Estimates, from a fitted model

For each compound: ML-estimated electron affinity E_A [eV]; ML-estimated formation enthalpy [eV/atom]; ML-estimated band gap energy [eV]; ML-estimated melting temperature T_m [K]; ML-estimated thermal conductivity κ [W/(cm K)]
As1.3Ru0.7S3 | 4.47 -0.36 1.26 836 0.0344
OH6NSnBr3 | 3.09 -0.69 3.07 478 0.0065
CuI2 | 4.38 -0.23 1.48 649 0.0148
K0.8Rb0.2Br | 0.78 -2.03 6.93 940 0.0207
RbBa0.98Tm0.02Cl1.5Br1.5 | 1.02 -2.53 6.62 1009 0.0074
Ag3In2RbTe5 | 3.90 -0.43 1.12 915 0.00334
Cd3N2 (cadmium nitride) | 4.16 0.25 0.41 1177 0.065
CH6NZrBr3 | 3.43 -0.74 2.63 577 0.0133
SnH2 | 2.94 0.20 3.60 299 0.074
Zn1.23Sn0.77N2 | 4.19 -0.15 1.46 1612 0.230
CO6NGaBr3 [Pc] | 4.02 -0.78 3.74 476 0.0125
CH6NGeBr3 | 3.25 -0.43 2.85 422 0.0096
DyS2Se | 4.15 -1.48 1.52 1314 0.066
Sb1.5As0.5Se3 | 4.34 -0.22 1.17 794 0.0074
Zn0.15Ba0.85Rb2GeSe4 | 2.80 -1.30 2.55 1156 0.0063
BaCaAl2Si2As6 | 3.28 -0.70 1.31 1425 0.0203